Estimated by a model fitted to DFT

* Zr<sub>5</sub>Al<sub>3</sub>C(10-10) [P6<sub>3</sub>/mcm]/ZnSe(100) [F-43m] interface: ML-predicted r²SCAN+rVV10 (remark: this method failed a lab check: work of separation) work of separation 1.91 J/m²
* Zr<sub>3</sub>AlN(001) [Cmcm]/DyCl<sub>3</sub>(010) [Cmcm] interface: ML-predicted r²SCAN+rVV10 (remark: this method failed a lab check: work of separation) work of separation 1.39 J/m²
* RuSb<sub>2</sub>(110) [Pnnm]/Ca<sub>2</sub>Ge(001) [Pnma] interface: ML-predicted r²SCAN+rVV10 work of separation 1.34 J/m²
* CdGeAs<sub>2</sub>(110) [I-42d]/CdSiAs<sub>2</sub>(110) [I-42d] interface: ML-predicted r²SCAN+rVV10 work of separation 1.37 J/m²
* MoO3(100) [Pnma] covered by Cu2ZnGeS4(110) [I-42m]: ML-predicted r²SCAN+rVV10 work of separation 0.25 J/m²
* CaS(100) [Fm-3m]/SnO(001) [P4/nmm] interface: ML-predicted r²SCAN+rVV10 work of separation 0.29 J/m²
* TaN(10-10) [P-62m]/Ge<sub>2</sub>ON<sub>2</sub>(100) [Cmc2<sub>1</sub>] interface: ML-predicted r²SCAN+rVV10 (remark: this method failed a lab check: work of separation) work of separation 3.79 J/m²
* I4/mcm Ta2B(001) on Pnma SrNbO3(010): ML-predicted r²SCAN+rVV10 work of separation 4.01 J/m²
* Sn(101) [I4<sub>1</sub>/amd]/AlInAs<sub>2</sub>(100) [P-4m2] [zincblende (110)] interface: ML-predicted r²SCAN+rVV10 (remark: this method failed a lab check: work of separation) work of separation 0.82 J/m²
* Pnma BiCuS2(001) on C2/m Sb2AsS2(20-1): ML-predicted r²SCAN+rVV10 work of separation 0.35 J/m²
* Be(10-11) [P6<sub>3</sub>/mmc]/LaMg<sub>2</sub>(110) [Fd-3m] interface: ML-predicted r²SCAN+rVV10 work of separation 2.23 J/m²
* Fm-3m Rh(100) on I41/amd ThSiO4(110): ML-predicted r²SCAN+rVV10 (remark: this method failed a lab check: work of separation) work of separation 1.4 J/m²
* Pm-3m ScAl3(111) on R-3m Bi(0001): ML-predicted r²SCAN+rVV10 work of separation 0.81 J/m²
* PaAs(100) [Fm-3m]/InSe(0001) [P-6m2] interface: ML-predicted r²SCAN+rVV10 (remark: this method failed a lab check: work of separation) work of separation 0.62 J/m²
* Ba<sub>2</sub>Nb<sub>5</sub>O<sub>9</sub>(001) [P4/mmm]/Ca<sub>2</sub>Ge(100) [Pnma] interface: ML-predicted r²SCAN+rVV10 (remark: this method failed a lab check: work of separation) work of separation 1.84 J/m²
* ZnF<sub>2</sub>(100) [P4<sub>2</sub>/mnm]/AgScO<sub>2</sub>(0001) [R-3m] interface: ML-predicted r²SCAN+rVV10 work of separation 0.47 J/m²